ML-r2SCAN+U predicts that MnSn(PO4)2 (space group P2_1/m) (remark: without LO-TO splitting) has a highest-frequency Γ mode without LO–TO splitting of 1235 cm^-1.
ML-r2SCAN+rVV10 predicts that Rb4MgBr6 (space group R-3c) (remark: without LO-TO splitting) has a highest-frequency Γ mode without LO–TO splitting of 226 cm^-1.
ML-r2SCANh gives Li15YBiAs3O18 (space group Cmc2_1) (remark: without LO-TO splitting) a highest-frequency Γ mode without LO–TO splitting of 828 cm^-1.
ML-r2SCAN predicts that Bi2MnSe4 (space group Fd-3m) (remark: without LO-TO splitting) has a highest-frequency Γ mode without LO–TO splitting of 202 cm^-1.
ML-r2SCAN predicts that MgCo2Se4 (space group Fd-3m) (remark: without LO-TO splitting) has a highest-frequency Γ mode without LO–TO splitting of 324 cm^-1.
ML-r2SCAN+rVV10 predicts that TaSn4Se2O6 (space group I4/mmm) (remark: without LO-TO splitting) has a highest-frequency Γ mode without LO–TO splitting of 701 cm^-1.
ML-r2SCAN+rVV10 predicts that Sr2ZnHfS5 (space group Cmc2_1) (remark: without LO-TO splitting) has a highest-frequency Γ mode without LO–TO splitting of 375 cm^-1.
ML-r2SCAN+rVV10 gives Y4MgO7 (space group Cc) (remark: without LO-TO splitting) a highest-frequency Γ mode without LO–TO splitting of 647 cm^-1.
ML-r2SCAN predicts that NpTi2Tl2CrCuS8 (space group P-1) (remark: without LO-TO splitting) has a highest-frequency Γ mode without LO–TO splitting of 365 cm^-1.
ML-r2SCAN gives Y4NbCu2Se5 (space group P21/m) (remark: without LO-TO splitting) a highest-frequency Γ mode without LO–TO splitting of 242 cm^-1.
ML-r2SCAN predicts that SrGa2N2 (space group P6_3/mmc) (remark: without LO-TO splitting) has a highest-frequency Γ mode without LO–TO splitting of 567 cm^-1.
ML-r2SCAN+rVV10 predicts that Sr4TePo3 (space group R-3m) (remark: without LO-TO splitting) has a highest-frequency Γ mode without LO–TO splitting of 146 cm^-1.
ML-r2SCAN+U gives NaUSiO5 (space group C2/c) (remark: without LO-TO splitting) a highest-frequency Γ mode without LO–TO splitting of 1009 cm^-1.
ML-r2SCAN predicts that Y2TiSn3Mo2O16 (space group Cm) (remark: without LO-TO splitting) has a highest-frequency Γ mode without LO–TO splitting of 810 cm^-1.
ML-r2SCAN+U gives FeTaNbO6 (space group P4_2nm) (remark: without LO-TO splitting) a highest-frequency Γ mode without LO–TO splitting of 865 cm^-1.
ML-r2SCAN+U gives CeOSe (space group P-1) (remark: without LO-TO splitting) a highest-frequency Γ mode without LO–TO splitting of 457 cm^-1.
ML-r2SCAN predicts that GaThO (space group R-3) (remark: without LO-TO splitting) has a highest-frequency Γ mode without LO–TO splitting of 434 cm^-1.
ML-r2SCAN+U gives Cr2CdTeO8 (space group P-1) (remark: without LO-TO splitting) a highest-frequency Γ mode without LO–TO splitting of 820 cm^-1.
ML-r2SCAN predicts that SrLaCu2O5 (space group P4/mmm) (remark: without LO-TO splitting) has a highest-frequency Γ mode without LO–TO splitting of 582 cm^-1.
ML-r2SCAN predicts that HfMg2Zr2SnF18 (space group C2/m) (remark: without LO-TO splitting) has a highest-frequency Γ mode without LO–TO splitting of 635 cm^-1.
ML-r2SCAN predicts that GeSi11C12 (space group Pm) (remark: without LO-TO splitting) has a highest-frequency Γ mode without LO–TO splitting of 933 cm^-1.
ML-r2SCAN gives MgGeSO2 (space group P-1) (remark: without LO-TO splitting) a highest-frequency Γ mode without LO–TO splitting of 797 cm^-1.
ML-r2SCANh predicts that beta-silver gallium oxide (remark: without LO-TO splitting) has a highest-frequency Γ mode without LO–TO splitting of 759 cm^-1.
ML-r2SCAN+rVV10 predicts that PdGeSeS2 (space group C2/m) (remark: without LO-TO splitting) has a highest-frequency Γ mode without LO–TO splitting of 410 cm^-1.